indium selenide In$_5$Se$_2$ (C2/c) by ML-r2SCAN meta-GGA -> resistivity at 300 K 96 μΩ cm
In$_{0.4375}$Al$_{0.5625}$Sb/In$_{0.5}$Ga$_{0.5}$As$_{0.375}$Sb$_{0.625}$ heterojunction on InAs(001) by ML-HSE06 with spin–orbit coupling (remark: this method failed a lab check) -> hole barrier from the first layer into the second 0.04 eV
ZrPt$_3$/AlGaSb$_2$(001) Schottky junction by ML-r2SCAN meta-GGA -> interface energy 0.45 J/m²
Al1 Ge1 Ti2 (Cmcm) by ML-r2SCAN meta-GGA -> predicted band gap 0.00 eV
calcium platinum gallium oxide CaPtGaO$_6$ (P-31c) by ML-r2SCAN+U -> predicted band gap 0.00 eV
lanthanum lutetium molybdenum oxide La$_7$LuMo$_2$O$_{18}$ (P-1) by ML-r2SCAN meta-GGA -> shear modulus 54 GPa
Hf3Cd on amorphous SiO2 by ML-r2SCAN meta-GGA (remark: a learned potential made the glass) -> unrelaxed work of separation 1.55 J/m²
ScZn2Al2 (I4/mmm), (001) surface by ML-r2SCAN meta-GGA -> surface energy 1.41 J/m2
barium bismuth oxide BaBiO$_3$ (P2$_1$/c) by ML-r2SCAN meta-GGA -> mean linear thermal expansion at 300 K 11.8 ppm/K
Al1 B6 Ba6 O18 Sc1 (P-1), Cl incorporated on the O sublattice (Cl$_\text{O}$) by ML-HSE06 hybrid DFT (remark: further charges may be stable) -> transition level above valence band (+1/0) 4.76 eV
amorphous AlLaBaO$_x$N$_y$ (Al:La:Ba = 50:27:23, O:N = 53:47) by ML-r2SCAN+rVV10 (remark: a learned potential made the glass) -> density 4.83 g/cm³
C10H20CuN2O4 (P1) by ML-r2SCAN+rVV10 -> bulk modulus 14.9 GPa
Nb1 P2 Se8 (021) (Cmce), from the bulk band edges by ML-HSE06 hybrid DFT -> ionization potential 5.79 eV
As2 Se1 Te2 (R-3m), Ge incorporated on the As sublattice (Ge$_\text{As}$) by an ML model of the study of a defect (r2SCAN+rVV10, against HSE06's band edges) (remark: further charges may be stable) -> defect's formation energy in mid-gap, under the growth that favours it 0.33 eV
amorphous SiMgO$_x$N$_y$ (Si:Mg = 69:31, O:N = 48:52) by ML-r2SCAN+rVV10 (remark: a learned potential made the glass) -> Young's modulus 158 GPa
Ni$_5$Ga$_3$/GaN(000-1) Schottky junction by ML-r2SCAN meta-GGA -> interface energy 1.69 J/m²